Estimates, from a fitted model

For each compound: ML-estimated formation enthalpy [eV/atom]; ML-estimated Debye temperature [kelvins]; ML-estimated shear modulus [GPa]
Na0.1Li0.4CoO2, -1.47, 457, 48.7
NaCl0.8Br0.2O3, -0.77, 310, 13.6
ZrC0.522N0.348 (Fm-3m, no. 225), -1.45, 614, 154
TlGa3P4Pd11, -0.58, 240, 42.7
carbon diselenide (CSe2), 0.55, 107, 2.85
Er3AsS6, -1.76, 273, 33.0
Rb2HfBiF9, -3.21, 244, 21.1
Cs3P, -0.39, 108, 5.2